Ba3Hf4O12Sr in Pmmm, no. 47, Va_O^{×}, O-rich | ML-r²SCAN | ΔEf: 7.05 eV
AsMgOY in P4/nmm, no. 129, Va_O^{×}, O-rich | ML-r²SCAN | ΔEf: 6.81 eV
LiMnNi2O4 in Cmmm, no. 65, Va_O^{×}, O-rich | ML-r²SCAN | ΔEf: 3.89 eV
Mg3Ti2O7 in Fmm2, neutral Mg vacancy, Mg-rich | ML-r²SCAN | ΔEf: 8.33 eV
Ca4ZrN4 in P-43m, neutral N vacancy, N-rich | ML-LDA | ΔEf: 3.21 eV
NbPZr in Pnma, no. 62, Va_Zr^{×}, Zr-rich | ML-r²SCAN | ΔEf: 3.44 eV
Fe3Ge in P4_2/n, no. 86, Va_Fe^{×}, Fe-rich | ML-r²SCAN | ΔEf: 0.99 eV
O12S2Ti3 in Cccm, no. 66, Va_O^{×}, O-rich | ML-r²SCAN+U | ΔEf: 2.38 eV
In6O12W in R-3, no. 148, Va_In^{×}, In-rich | ML-r²SCAN | ΔEf: 8.00 eV
Ag2Ba3Ce2Ge10 in Cmcm, no. 63, Va_Ge^{×}, Ge-rich | ML-r²SCAN | ΔEf: 0.74 eV
Ge4HfTa2Y2 in P4_1, no. 76, Va_Y^{×}, Y-rich | ML-r²SCAN | ΔEf: 3.76 eV
VB2 in P6/mmm, neutral B vacancy, B-rich | ML-r²SCAN | ΔEf: 0.89 eV
CaFe2O4-type BaGd2O4, Va_Gd^{×}, Gd-rich | ML-r²SCAN | ΔEf: 12.61 eV
CuPtRh in Fdd2, no. 43, Va_Cu^{×}, Cu-rich | ML-r²SCAN | ΔEf: 1.25 eV
potassium tungstate in P2_1, no. 4, Va_O^{×}, O-rich | ML-r²SCAN+U | ΔEf: 4.99 eV
N2ScZr2 in Immm, no. 71, Va_N^{×}, N-rich | ML-r²SCAN | ΔEf: 4.52 eV